Machine-learning estimates, not calculations

| formula | method | remark | ideal work of separation (W$_{sep}$) [J/m^2] |
|---|---|---|---|
| P-6m2 LiPd(10-10) on R-3m NaRhO2(0001) | ML-r2SCAN+rVV10 | this method failed a lab check: work of separation | 0.85 |
| orthorhombic cobalt monoboride (210)/orthorhombic antimony trisulfide (101) stack | ML-r2SCAN+rVV10 | this method failed a lab check: work of separation | 1.38 |
| γ′-Cu$_{3}$Al(001)/trigonal Ni$_{2}$In$_{3}$(0001) stack | ML-r2SCAN+rVV10 | - | 2.14 |
| monoclinic Nb$_{2}$Se(100)/fcc cobalt(111) stack | ML-r2SCAN+rVV10 | - | 2.94 |
| hexagonal Nb$_{2}$AlC(0001)/cubic TbNiSb(100) stack | ML-r2SCAN+rVV10 | this method failed a lab check: work of separation | 3.22 |
| antiperovskite Ti$_{3}$InN(111)/cubic cadmium sulfide (110) stack | ML-r2SCAN+rVV10 | this method failed a lab check: work of separation | 2.21 |
| tetragonal trinickel phosphide (101)/orthorhombic CsS(010) stack | ML-r2SCAN+rVV10 | this method failed a lab check: work of separation | 1.26 |
| bcc tungsten(110)/hexagonal thulium(10$\bar{1}$0) stack | ML-r2SCAN+rVV10 | - | 3.51 |
| P42/mnm SnO2(101) on P21212 As2SO6(001) | ML-r2SCAN+rVV10 | - | 0.66 |
| ferroelectric orthorhombic zirconia(100)/rhombohedral barium hexafluorogermanate (10$\bar{1}$0) stack | ML-r2SCAN+rVV10 | - | 0.68 |
| R-3m RbNdS2(0001) on Fm-3m Li2Se(111) | ML-r2SCAN+rVV10 | - | 0.28 |
| cubic scandium dodecaboride (110)/cubic KHgF$_{3}$(110) stack | ML-r2SCAN+rVV10 | this method failed a lab check: work of separation | 3.08 |
| fcc gold(110)/cubic cesium lead chloride (100) stack | ML-r2SCAN+rVV10 | this method failed a lab check: work of separation | 0.69 |
| Fm-3m ScSe(100) on Fm-3m PtIn2(111) | ML-r2SCAN+rVV10 | - | 1.12 |
| α-Ti$_{3}$AlC$_{2}$(0001)/γ′-Cu$_{3}$Al(100) stack | ML-r2SCAN+rVV10 | - | 4.11 |
| monoclinic hafnium tritelluride (001)/rhombohedral barium hexafluorostannate (01$\bar{1}$2) stack | ML-r2SCAN+rVV10 | this method failed a lab check: work of separation | 0.23 |
| β-Ta$_{2}$N(11$\bar{2}$$\bar{1}$)/trigonal magnesium iodide (0001) stack | ML-r2SCAN+rVV10 | this method failed a lab check: work of separation | 0.28 |
| cubic Mo$_{3}$Ge(111)/hexagonal CaIn$_{2}$P$_{2}$(0001) stack | ML-r2SCAN+rVV10 | this method failed a lab check: work of separation | 3.06 |
| monoclinic Pt$_{3}$Si(110)/tetragonal tin dioxide (100) stack | ML-r2SCAN+rVV10 | this method failed a lab check: work of separation | 1.83 |
| fcc rhodium(100)/hexagonal LaCu$_{2}$(10$\bar{1}$1) stack | ML-r2SCAN+rVV10 | - | 3.97 |
| hexagonal titanium(10$\bar{1}$0)/orthorhombic chrome carbide (001) stack | ML-r2SCAN+rVV10 | - | 4.9 |
| P63/mmc Hf(0001) on Pnma IrSi(101) | ML-r2SCAN+rVV10 | - | 4.7 |
| hexagonal Zr$_{5}$Si$_{3}$(10$\bar{1}$0)/cubic cesium lead chloride (110) stack | ML-r2SCAN+rVV10 | this method failed a lab check: work of separation | 1.94 |
| A15 trichromium silicide (111)/hexagonal magnesium(0001) stack | ML-r2SCAN+rVV10 | - | 2.75 |